Estimates, from a fitted model

For each compound: ML-estimated band gap E_g [eV]; ML-estimated linear thermal expansion coefficient [10⁻⁶/K]; ML-estimated polycrystalline shear modulus [GPa]
K4Mg(GeSe3)2, 2.48 24.5 12
RbAl(TeO3)2, 4.21 16.8 25
KGaSn2S6, 2.65 14.3 14
CsZr0.18W1.82O6 (Fd-3m, #227), 3.33 11.0 43
Sm2W4O15, 3.78 6.3 35
C0.4Ti0.6O2, 3.35 9.8 41
CoIn2Te4, 0.88 9.8 16
KAg2AsSe4, 1.80 19.4 11
Sn0.1Ca0.9Se, 2.99 15.7 33
Ge2PS3N2F23, 6.07 28.8 5.2
Al0.93B0.07N, 5.90 4.6 130
Si(WO3)2, 1.18 5.2 100
Sr2CrRe0.92Nb0.08O6, 0.21 8.7 80
HfMo3O8, 1.10 6.1 90
Y3LaS6, 2.36 11.7 33
Cs2GeBr6 (Fm-3m), 2.41 39.8 6.1